About these data: all values are estimated by a machine-learned model of the named method and are neither calculated nor measured. Some random noise has been added.

For a Pd–Pd defect pair (Pd_{i}–Pd_{i}) in 2H-tungsten disulfide (P63/mmc, #194), the binding energy of the complex (neutral defects, positive if bound) expected from ML-predicted HSE06 hybrid DFT is about 0.84 eV.
Our ML-predicted HSE06 hybrid DFT estimate of the binding energy (positive if they attract) (between neutral defects) for the Zr_i-Ni_i associate in monoclinic zirconia (P21/c) is -0.3 eV.
When the complex formed by an aluminum vacancy defect and indium incorporated on the aluminum sublattice in B3 AlAs is treated with ML-predicted HSE06 hybrid DFT, the complex binding energy for neutral defects (positive means attraction) is about 0.57 eV.
The binding energy (positive if they attract) (between neutral defects) for a defect pair of a Br dopant on an As site and the F interstitial in GaAs (gallium(III) arsenide), according to ML-predicted HSE06 hybrid DFT, is 2.04 eV.
Next is the Bi-on-Mo substitution paired with one Ag atom in place of a host Mo atom at nearest-neighbour distance in MoSe2 monolayer, where ML-predicted HSE06 hybrid DFT puts the binding energy (energy released when two neutral defects form a neutral pair) at 1.1 eV.
With the ML-predicted HSE06 hybrid DFT functional, the binding energy Eb (energy released on pairing) for neutral pair from neutral constituents for interstitial C next to interstitial Sc in zinc-blende GaAs (F-43m) works out to about 2.5 eV.
Checked the ML-predicted HSE06 hybrid DFT pair binding energy (neutral defects, energy released on pairing) for the Te–Nb complex (Te(As)–Nb(i)) in CuAu-I ordered In0.5Ga0.5As (an ordered alloy) and got about 0.5 eV.
Checked the ML-predicted HSE06 hybrid DFT complex binding energy (neutral defects, positive means attraction) for Sr on La's site next to interstitial Pd in rhombohedral LaAlO3 (R-3c) and got 4.4 eV.
The entry for the N_Se–Sᵢ complex in ZnSe (zinc selenide) records the ML-predicted HSE06 hybrid DFT Eb (neutral defects, positive means attraction) as 1.78 eV.
In this work, the complex binding energy (neutral defects, energy released on pairing) for an Au–B defect pair (Au_{i}–B_{i}) in GaP at the ML-predicted HSE06 hybrid DFT level is about 1.95 eV.
For Cl on O's site next to W on Hf's site in HfSiO4 (I41/amd), the ML-predicted HSE06 hybrid DFT pair binding energy for neutral defects (isolated defects minus complex) is 4.20 eV.
ML-predicted HSE06 hybrid DFT predicts the association energy (positive = bound) for neutral pair from neutral constituents for the Na-Si pair (Na_i–Si_O) in hafnium dioxide (HfO2) (Pca21, no. 29) to be about 2.5 eV.
